O8 Se1 Tb8 Te3 (P4/mmm)
functional: ML-DFT (r2SCAN)
ε_s: 22

Sn4O(AsO4)2 (P21/c)
functional: ML-DFT (r2SCAN)
ε_s: 11

Hf1 Ni1 O6 Sc2 (R3)
functional: ML-r2SCAN+U and HSE06
ε_s: 16

Mn3 O6 W1 (R3)
functional: ML-hybrid DFT (HSE06)
ε_s: 23

Be1 Cd3 S4 (P-43m)
functional: ML-r2SCAN and r2SCAN+rVV10
ε_s: 9

Co2 In1 La1 O8 Zn2 (P-1)
functional: ML-r2SCANh
ε_s: 16

Bi4 Mo1 O12 Te1 (P2_1)
functional: ML-r2SCAN+D4
ε_s: 36

Sr2TiSiO6 (Pmmm)
functional: ML-r2SCAN+D4
ε_s: 49

Ag2 Al1 F11 K3 Sb1 (P-1)
functional: ML-DFT (r2SCAN)
ε_s: 9

Bi1 Sb3 Se3 Te3 (C2)
functional: ML-r2SCAN and r2SCAN+rVV10
ε_s: 98

Ag2 As1 Nb1 O6 (R3)
functional: ML-hybrid DFT (HSE06)
ε_s: 17

As1 P1 Si1 Zn1 (I2_12_12_1)
functional: ML-DFT (r2SCAN)
ε_s: 12

ordered Na0.25Li2.75P (R-3m)
functional: ML-r2SCAN and r2SCAN+rVV10
ε_s: 14

Tl3TaGe2O6F6 (Pc)
functional: ML-DFT (r2SCAN)
ε_s: 28

Cs3ReO5 (Im-3m)
functional: ML-r2SCAN0
ε_s: 9

Ag1 Cr1 Cs1 O4 (P2_1/c)
functional: ML-DFT (r2SCAN)
ε_s: 8